ML estimates

| compound | method | remark | unrelaxed work of separation [J/m²] |
|---|---|---|---|
| IrAl/amorphous SiO2 | ML-r²SCAN | a learned potential made the glass | 0.99 |
| Tc3Ta/amorphous ZrO2, with 7 interfacial O atoms per nm² | ML-r²SCAN | a learned potential made the glass | 2.94 |
| crystalline TaZrN2/amorphous HfSiO4, with 7 interfacial O atoms per nm² | ML-r²SCAN | a learned potential made the glass | 3.12 |
| crystalline Zr3AlC4 on amorphous Al2O3 | ML-r²SCAN | a learned potential made the glass | 2.93 |
| Au3Al/amorphous ZrO2 | ML-r²SCAN | a learned potential made the glass | 1.52 |
| crystalline TaMoN2/amorphous HfO2, with 7 interfacial O atoms per nm² | ML-r²SCAN | a learned potential made the glass | 4.24 |
| largely disordered Fe3Hf/amorphous Al2O3, with 7 interfacial O atoms per nm² | ML-r²SCAN | a learned potential made the glass | 2.87 |
| IrAu/amorphous ZrO2 | ML-r²SCAN | a learned potential made the glass | 0.74 |
| crystalline TaRuN2/amorphous Al2O3, with 4.5 interfacial O atoms per nm² | ML-r²SCAN | a learned potential made the glass | 3.52 |
| BiY on amorphous HfO2 | ML-r²SCAN | a learned potential made the glass | 1.96 |
| Ru/amorphous HfSiO4, with 7 interfacial O atoms per nm² | ML-r²SCAN | a learned potential made the glass | 0.91 |
| crystalline Ni3W on amorphous HfO2 | ML-r²SCAN | a learned potential made the glass | 2.40 |
| CoNi on amorphous ZrO2 | ML-r²SCAN | a learned potential made the glass | 1.94 |
| SnGa/amorphous HfO2 | ML-r²SCAN | a learned potential made the glass | 0.63 |
| AlPd/amorphous Al2O3 | ML-r²SCAN | a learned potential made the glass | 1.39 |
| PtZr/amorphous HfSiO4, with 4.5 interfacial O atoms per nm² | ML-r²SCAN | a learned potential made the glass | 2.43 |
| Nb3Pt/amorphous ZrO2, with 4.5 interfacial O atoms per nm² | ML-r²SCAN | a learned potential made the glass | 3.60 |
| crystalline W3AuN4 on amorphous ZrO2 | ML-r²SCAN | a learned potential made the glass | 1.74 |
| Au3Ti on amorphous ZrO2 with 7 O/nm² between them | ML-r²SCAN | a learned potential made the glass | 3.99 |
| Pt3Ca on amorphous HfSiO4 with 2 O/nm² between them | ML-r²SCAN | a learned potential made the glass | 1.80 |
| largely disordered BeOs/amorphous HfO2 | ML-r²SCAN | a learned potential made the glass | 3.12 |
| NbW/amorphous ZrO2, with 2 interfacial O atoms per nm² | ML-r²SCAN | a learned potential made the glass | 3.54 |
| CaSi/amorphous ZrO2, with 4.5 interfacial O atoms per nm² | ML-r²SCAN | a learned potential made the glass | 3.23 |
| crystalline Ru3Al/amorphous ZrO2, with 7 interfacial O atoms per nm² | ML-r²SCAN | a learned potential made the glass | 2.53 |